A machine-learned model estimated all of the following values to approximate the stated functional; they are not calculations or measurements. Some random noise has been added.

In the ML-hybrid DFT (HSE06) description of a P-for-Ge substitution adjacent to Ru at an interstitial site in quartz-type GeO2, the binding energy (positive if they attract) (between neutral defects) is 0.7 eV.
For substitutional tellurium on the Si site at the junction of TiN (rock salt) and Si(100) (remark: an idealized interface), ML-DFT (r2SCAN) gives the interfacial segregation energy as about -2.4 eV.
For a system consisting of an interface between TiAl2 (relaxed from COD 1528043) and Ge(100) containing selenium occupying one Ge site (remark: an idealized interface), the ML-DFT (r2SCAN) interfacial dopant segregation energy is -2.7 eV.
Entry for the C$_\text{O}$–Nb$_\text{i}$ center in fluorite cerium(IV) oxide: ML-hybrid DFT (HSE06) E$_{bind}$ (neutral defects, positive means attraction) = 2.77 eV.
The ML-DFT (r2SCAN) value of the interfacial dopant segregation energy for the Fe_i defect at the Ge(100) face beneath a layer of Sn (remark: an idealized interface) is -2.25 eV.
For the interstitial trapping energy (energy before capture minus energy after, neutral charge states throughout) of silver at an interstitial site trapped by a vacancy whose nearest neighbours include four Se in diamond cubic silicon (Fd-3m, cubic), ML-hybrid DFT (HSE06) yields 1.3 eV.
The value we adopt for the ML-DFT (r2SCAN) segregation energy (final minus initial energy as the dopant leaves the semiconductor interior for the best interface site) of an interface between WGe2 and Si(111) containing the Zn_i defect (remark: an idealized interface) is -1.66 eV.
System: the Nb6C5/Si(111) heterointerface hosting an extra scandium atom between lattice sites (remark: an idealized interface); functional: ML-DFT (r2SCAN); bulk-to-interface segregation energy: -2.3 eV.
For a defect pair of Se on the O site and Mo at an interstitial site in cassiterite (tin dioxide), the ML-hybrid DFT (HSE06) binding energy of the complex for neutral pair from neutral constituents (isolated defects minus complex) is about 0.3 eV.
For a complex of zinc substituting for germanium and phosphorus substituting for germanium in zinc-blende Si0.5Ge0.5 (atomically ordered alloy), the ML-hybrid DFT (HSE06) Eb (positive if bound) for neutral defects is 1.5 eV.
ML-hybrid DFT (HSE06) | a defect pair of the H interstitial and the Mo interstitial (H_i–Mo_i) in C-type yttria | binding energy (positive if they attract) (between neutral defects) | about 2.0 eV
In the ML-r2SCAN+rVV10 description of the Sr(111)/Ta-terminated Ta2N(10-11) interface after the addition of sulfur impurities at 1.1e15 cm⁻² (remark: this method has passed no lab check, and failed one on pairs that react), the relaxed adhesion energy (work per area to split the interface, minimized over which surface keeps the impurity) is about 2.0 J/m2.
The predicted complex binding energy for neutral defects (positive if bound) for the (Br(O)–Ta(Ge)) defect complex in tetragonal germanium dioxide, using ML-hybrid DFT (HSE06), is 0.2 eV.
If you need the trap binding energy (last interstitial only, all species neutral, positive if trapped) for a single silver interstitial added to a vacancy with three Te on neighbouring lattice sites in α-Ge, ML-hybrid DFT (HSE06) gives 2.46 eV.
For the C–N complex (C$_\text{Cd}$–N$_\text{Te}$) in zinc-blende cadmium telluride, we find the ML-hybrid DFT (HSE06) E$_b$ for neutral defects (energy cost of separating the pair) to be 4.4 eV.
